Formula, Space group, Functional, Colour CIELAB (L*)
VTiSi, Fddd, ML-r2SCAN meta-GGA, 78.2
Co2Fe5Al9, P63/mcm, ML-r2SCAN meta-GGA, 77.4
YCoMnAl, F-43m, ML-r2SCAN meta-GGA, 75.2
W33Ir4In13Cr15Ba3, R3, ML-r2SCAN meta-GGA, 78.3
Ni4MgCe, Imm2, ML-r2SCAN meta-GGA, 80.9
Au3Pd4Zn4La6, P3m1, ML-r2SCAN meta-GGA, 78.4
Ir3ZnGe2, P4/mmm, ML-r2SCAN meta-GGA, 75.8
Ba2RhPd3Bi4, P-4m2, ML-r2SCAN+rVV10, 71.3
MgGeCuSi, P-3m1, ML-r2SCAN meta-GGA, 73.8
Mg2PdGa8, P4/mmm, ML-r2SCAN meta-GGA, 92.3
In2CrV3C2, P3m1, ML-r2SCAN meta-GGA, 77.3
Ti4VCo3, I4/mmm, ML-r2SCAN meta-GGA, 79.1